Estimates, from a fitted model

ML-estimated elastic stiffness constant C11 [GPa]
Zn2.43Co0.47Ba0.09Ca0.03Al1.98Si3O12 (Ia-3d): 298
Gd4.3CoMg0.7: 68
Ni2HoSi2C: 260
Al2ErNi2C: 232
Si3Bi5.4Te1.6: 65
Fe3As2: 146
F2: 6.3
MnHfAgO3: 217
Ru2O3: 405
Zr2Dy2O7: 313
Cu0.9977Pt0.0023 (Fm-3m): 168
Al3Mg6Sb7: 74
Ag3KI4: 23.8
Hg0.1Pt0.9Au: 267
Na3SF: 75
NTaRh: 441